Estimates from a network trained on simulations for possibly hypothetical materials (not calculations):

Within ML-r²SCAN+rVV10 with HSE06 band edges, the ZrSi2 (001) (Cmcm)/Bi2Te2Se (0001) (R-3m) interface (remark: this method failed a lab check) is found to have a φBn of -0.76 eV.

the GaSb0.4375P0.5625/Al0.4375In0.5625As heterojunction (substrate: InP(001)) was studied in ML-HSE06 + SOC (remark: this method failed a lab check), where its valence band discontinuity ΔEv (positive if higher in GaP0.5625Sb0.4375) equals 0.52 eV.

Within ML-r²SCAN+rVV10, W (110)/Sr-ended SrSnO3 (010) (orthorhombic perovskite structure) (remark: this method failed a lab check) is found to have a reversible work per unit area to separate the interface into two free surfaces of 1.22 J/m2.

Within ML-r2SCAN, a (110)-oriented surface of fcc indium is found to have an electron work function of 3.95 eV.

Within an ML model of a dielectric-dependent hybrid + SOC, the β-Al0.25In0.25Ga1.5O3/β-AlGa0.75In0.25O3 heterojunction (substrate: β-Al1.25In0.5Ga0.25O3(−201)) (remark: this method failed a lab check) is found to have a valence band discontinuity ΔEv (positive if higher in β-Al0.25In0.25Ga1.5O3) of 0.18 eV.

Within ML-r²SCAN+rVV10, SrMg2As2 (0001) (P-3m1) with a LaPb3 (111) (Pm-3m) overlayer (remark: this method failed a lab check) is found to have a work per unit area to separate the interface into two free surfaces of 0.84 J/m2.

Within ML-r²SCAN+rVV10, Ir2Zn2Cu3 (C2/m) is found to have an incompressibility of 193 GPa.

Within ML-r²SCAN+rVV10, single-layer WSSe (Se side down) in contact with IrTe2 is found to have a rigid work of separation of 0.31 J/m2.

A (010)-oriented surface of ZnBe4Te5 (Cmc21) was studied in ML-r²SCAN+rVV10, where its VBM depth below vacuum equals 5.47 eV.

C13H14O5 (P21) was studied in ML-r²SCAN, quasi-harmonic to first order, where its mean linear thermal expansion coefficient at 300 K from r2SCAN equals 23.2 ×10⁻⁶ K⁻¹.

Ag2ZnSnTeS3 (Cm) was studied in ML-r²SCAN+rVV10, where its r2SCAN-BTE orientationally averaged lattice thermal conductivity at 300 K in the isotopically pure limit equals 0.86 W m⁻¹ K⁻¹.

Zr3AgSn3 (Imm2) was studied in ML-r2SCAN, where its ρ(300 K) equals 66 uOhm cm.